Estimated by a model fitted to DFT

ML-predicted HSE06 gives Re on In's site next to a vacancy of In in bixbyite In2O3 (Ia-3) (remark: shallow levels aren't counted) an energy of the +3/+1 transition below the conduction band bottom of 1.56 eV.
surrogate HSE06 predicts that Ga replacing a Mg atom next to a Mn_Mg substitution in rock-salt MgO has a binding energy of the +1 complex of 0.08 eV.
ML-estimated HSE06 predicts that beryllium on the silicon site paired with interstitial chromium in β-Si3N4 (P63/m) (remark: shallow levels aren't counted) has a +2/+1 ionization level above the VBM of 0.56 eV.
ML-predicted HSE06 predicts that C on N's site next to interstitial N in wurtzite AlN (P63mc) has a binding energy (positive if they attract) (C_N(-1) + N_i(-1) → C_N–N_i(-2)) of -0.17 eV.
estimated HSE06 predicts that a complex of a cadmium atom occupying a hafnium site and a hydrogen interstitial in monoclinic HfO2 (P21/c) (remark: shallow levels aren't counted) has a transition level above valence band (+1/0) of 0.81 eV.
estimated r2SCAN predicts that the As_Ir–V_Ir complex in Ir (Fm-3m) (fcc) has a migration barrier of 1.95 eV.
ML-predicted HSE06 predicts that Mo substituting for Ga paired with Sn substituting for Ga in β-Ga2O3 has a binding energy of the +1 complex of -0.03 eV.
surrogate HSE06 gives zinc on the aluminum site beside selenium on the oxygen site in corundum (Al2O3) an energy released by the reaction Se_O(+2) + Zn_Al(-1) → Se_O–Zn_Al(+1) of 1.64 eV.
ML-HSE06 gives Ag on C's site next to Be on C's site in β-SiC a binding energy for Ag_C(+1) + Be_C(0) → Ag_C–Be_C(+1) of 2.43 eV.
estimated HSE06 predicts that interstitial Be next to interstitial Na in C (Fd-3m) (remark: shallow levels aren't counted) has a transition level for +1/0 relative to the VBM of 5.02 eV.
estimated HSE06 predicts that the W_Ce-Y_Ce complex in ceria (CeO2) (remark: shallow levels aren't counted) has a position of the 0/-1 level above the VBM of 3.19 eV.
ML-estimated HSE06 predicts that a V_Ti vacancy next to interstitial Cu in anatase TiO2 has a binding energy for E_F pinned at the conduction band's bottom of 1.41 eV.
estimated r2SCAN predicts that vacancy-mediated carbon diffusion in SiO2 (P3221) (α-quartz, on O's site, paired with a vacancy of O, charge +2) has a hopping barrier for long-range diffusion of 3.73 eV.
ML-predicted r2SCAN gives diffusing Cl interstitials, q = +1 in La2O3 (hexagonal) a migration enthalpy of 1.11 eV.
surrogate HSE06 predicts that substitutional Hf on the Cd site as a nearest neighbour of As at a site normally held by Cd in zinc-blende CdTe (F-43m) has a binding energy of the +3 complex of -0.3 eV.
ML-estimated r2SCAN gives Mn_int carrying total charge 0 in YOF (R-3m) (rhombohedral) a migration barrier of 2.03 eV.
ML-predicted r2SCAN gives the Si_Zn–V_Zn complex with charge 0 in ZnSe (F-43m) (zinc-blende) a kinetic barrier to long-range diffusion of 1.9 eV.
ML-HSE06 gives a Cl_S substitution beside B in place of one Mo atom in bulk 2H-MoS2 a pair binding energy for a Fermi level at mid-gap of 1.65 eV.
ML-r2SCAN gives mobile interstitial B [-1] in GeO2 (P3121) (α-quartz) a rate-limiting migration barrier of 2.08 eV.
ML-estimated HSE06 predicts that a single Be interstitial next to one Sn atom in place of a host Ge atom in diamond-cubic Ge (Fd-3m) (remark: shallow levels aren't counted) has a distance of the +2/0 level below the conduction band of 0.42 eV.
ML-predicted HSE06 gives the In_Si-Nb_Hf complex in hafnon, HfSiO4 a binding energy (positive if they attract) (Fermi level at mid-gap) of 0.71 eV.
ML-predicted r2SCAN predicts that Cl_O + V_O complex with charge +1 in Y2O3 (bixbyite) has a migration enthalpy of 2.76 eV.
ML-estimated HSE06 predicts that Sb on Be's site next to interstitial H in wurtzite BeO has a binding energy for Sb_Be(+1) + H_i(+1) → Sb_Be–H_i(+2) of 0.06 eV.
estimated HSE06 predicts that Nb in place of one Ga atom beside Cd replacing a Ga atom in zinc-blende GaP (remark: shallow levels aren't counted) has a 0/-1 ionization level above the VBM of 1.46 eV.